Output of a DFT surrogate for materials that may not exist (not first-principles results)

Crystal, Space group, System, Theory, Remark, Result
F-43m SiC(110) on R-3m CuRhO2(01-12), -, -, ML-r²SCAN+rVV10, this method failed a lab check, work of separation 2.75 J/m²
rhombohedral CaPtF6(01-12) with an orthorhombic LaInO3(001) overlayer, -, -, ML-r²SCAN+rVV10 with HSE06 band edges, -, valence offset (film less substrate) 1.76 eV
film of Ni(001) on Sc2Si2O7(111), -, -, ML-r²SCAN+rVV10, this method failed a lab check, work of separation 1.30 J/m²
cubic Sc3InN(100)/monoclinic NbSb2(20-1) interface, -, -, ML-r²SCAN+rVV10, this method failed a lab check, work of separation 2.15 J/m²
rhombohedral Np3HZr (10-14), R-3, -, ML-r2SCAN, -, work function 3.26 eV
Rh(TaO3)3, R-3c, -, ML-HSE06, -, energy of formation -2.49 eV per atom
Ca2GeO4, P21/c, interstitial O, ML-r²SCAN with HSE06 band edges, further charges may be stable, transition level above valence band (0/-1) 2.74 eV
ScRh3 on a Ge(100) substrate, -, -, ML-r2SCAN, -, interface energy -0.32 J/m²